Estimates for ideal, clean interfaces

{"formula": "Cmcm CrB(111) with a Cmc21 MoP2(010) overlayer", "xc": "ML-predicted r²SCAN+rVV10", "work of separation [J/m²]": 2.3}
{"formula": "P-3m1 Ti2O(01-11) on Fd-3m Ti2C(111)", "xc": "ML-predicted r²SCAN+rVV10", "work of separation [J/m²]": 4.3}
{"formula": "F-43m ZnSe(100) with a Fm-3m NiO(100) overlayer", "xc": "ML-predicted r²SCAN+rVV10", "work of separation [J/m²]": 0.9}
{"formula": "Fm-3m HfN(100) on P63/mmc NiAs(10-11)", "xc": "ML-predicted r²SCAN+rVV10", "work of separation [J/m²]": 2.5}
{"formula": "Cmcm CaAg(001) on Im-3m Li(100)", "xc": "ML-predicted r²SCAN+rVV10", "work of separation [J/m²]": 1.2}
{"formula": "Fd-3m LaNi2(111) on F-43m AlSb(111)A", "xc": "ML-predicted r²SCAN+rVV10", "remark": "this method failed a lab check: work of separation", "work of separation [J/m²]": 2.1}
{"formula": "Fd-3m PrPt2(110) on Cmcm ScSi(010)", "xc": "ML-predicted r²SCAN+rVV10", "work of separation [J/m²]": 3.2}
{"formula": "P-31c Ti3O(0001) with a Pm-3m YB6(111) overlayer", "xc": "ML-predicted r²SCAN+rVV10", "work of separation [J/m²]": 4}
{"formula": "P-6m2 LiPd(10-10) with an Im-3m Ir3Ge7(100) overlayer", "xc": "ML-predicted r²SCAN+rVV10", "work of separation [J/m²]": 3}
{"formula": "P3121 Se(10-10) with a P-3m1 Tm2O2S(0001) overlayer", "xc": "ML-predicted r²SCAN+rVV10", "work of separation [J/m²]": 0.4}
{"formula": "Pm-3m VIr3(110) on I4/mmm Sr3Ti2O7(001)", "xc": "ML-predicted r²SCAN+rVV10", "remark": "this method failed a lab check: work of separation", "work of separation [J/m²]": 1.4}
{"formula": "P-4m2 InGaP2(100) [zincblende (110)] with a Fd-3m Y2Ti2O7(110) overlayer", "xc": "ML-predicted r²SCAN+rVV10", "work of separation [J/m²]": 0.6}
{"formula": "P21/c SrNb2O6(010) with a P21/m HfSe3(101) overlayer", "xc": "ML-predicted r²SCAN+rVV10", "work of separation [J/m²]": 0.6}
{"formula": "P-3m1 Ge2As2Te5(0001) with a F-43m BeSe(111)A overlayer", "xc": "ML-predicted r²SCAN+rVV10", "work of separation [J/m²]": 0.3}
{"formula": "Pnma LaAsTe(001) with an Immm Na2PtO2(001) overlayer", "xc": "ML-predicted r²SCAN+rVV10", "work of separation [J/m²]": 0.5}
{"formula": "Pm-3m NdHg(100) with a Fd-3m ZrW2(100) overlayer", "xc": "ML-predicted r²SCAN+rVV10", "work of separation [J/m²]": 3.7}